Wherever a method is named below, the value is a machine-learned estimate of what it would give, not a calculation or measurement. Some random noise has been added.

Applied to one Na atom in an interstitial position trapped by a monovacancy with two P substituted in its first shell in Ge (remark: all defects neutral), ML-predicted HSE06 gives the incremental interstitial binding energy as 1.9 eV.
For the interfacial work of separation (both surfaces relaxed, impurity retained by the one that binds it more strongly) of the Au(111)/V-ended SrVO3(001) (cubic perovskite structure) stack with S at a dose of 1.4e15 cm^-2 between the layers (remark: this method has passed no lab check, and failed one on pairs that react), ML-predicted r2SCAN+rVV10 yields about 1.0 J/m².
The short answer is that the ML-predicted r2SCAN solute segregation energy (energy with the dopant at its preferred interface site less that with it in the semiconductor) for a single S atom replacing Ge at the buried interface of CoSi2-covered Ge(111) (remark: an idealized interface) is -2.07 eV.
According to ML-predicted r2SCAN+rVV10, the relaxed work of separation (cost per unit area of detaching the film, with the impurity on the more favourable face) for a film of Li(110) on Mo2C(111) (ζ-Fe2N structure) with O impurities at 9.2e14 cm⁻² at the interface (remark: this method has passed no lab check, and failed one on pairs that react) equals about 1.0 J/m².
For the defect-pair binding energy (all species neutral, positive for attraction) of the first-neighbour pair formed by Cr at an interstitial site and a single Pt atom replacing Ge in Ge, ML-predicted HSE06 yields 2.0 eV.
What does ML-predicted r2SCAN+rVV10 give for the film-substrate work of separation (including relaxation, with the impurity remaining on the surface where it is more stable) of an overlayer of Cr(110) on YOF(0001) (rhombohedral oxyfluoride structure) with B at 0.56 monolayer coverage at the buried interface (remark: this method failed a lab check: a work of adhesion's change between two substrates)? 0.4 J/m².
The binding energy (separated minus paired, all defects neutral) that ML-predicted HSE06 assigns to the Re-on-Ge substitution immediately neighbouring the Pd_Si substitutional defect in SiGe is 0.5 eV.
The predicted total binding energy (energy released on assembling the neutral cluster from isolated neutral defects) for the InZn3V complex in germanium, using ML-predicted HSE06, is 4.1 eV.
For the W_i defect placed at the Ru (hcp)-on-SiGe(001) interface (remark: an idealized interface), the segregation energy (dopant energy at the best interface site minus that inside the semiconductor) expected from ML-predicted r2SCAN is -3.2 eV.
The work of separation (relaxed, with the impurity staying on whichever surface gives the lower energy) obtained with ML-predicted r2SCAN for Cu(001)/rock salt-type TaN(110) with a sheet density of 8.6e14 Cl atoms per cm² between film and substrate (remark: not checked against measurements) is 0.79 J/m².
The ML-predicted HSE06 data give the pair dissociation energy (energy needed to split the neutral pair into isolated neutral defects) for a complex of Ag substituting for Si and the Sc-on-Si substitution at nearest-neighbour separation in Si (Fd-3m) as about 1.84 eV.
